trigonal BaMg$_2$Bi$_2$(10-11) on cubic RbHgF$_3$(110)
functional: ML-r2SCAN+rVV10 with HSE06 band edges
band offset VBM(BaMg$_2$Bi$_2$) − VBM(RbHgF$_3$): 2.36 eV

monoclinic Ba$_6$Hg$_4$In$_2$Mg$_9$ (#12)
functional: ML-DFT-r2SCAN
bulk elastic modulus: 27.3 GPa